ML estimates for known or invented materials:

[ML-r2SCAN] EuPd4Au2 [I4/mmm]: reflectance (dip in reflectance) = 47 %
[ML-r2SCAN+rVV10] Sr3Li2La2Te5O2 [P-31c]: vibrational free energy (1000 K) = -432 meV/atom
[ML-r2SCAN shifted to the HSE06 gap] K₂TlSeO₃ [P2₁/c]: birefringence at 589 nm = 0.10
[ML-r2SCAN] Sr₄Se₃Si₅ [P6̄m2]: Young's modulus = 75 GPa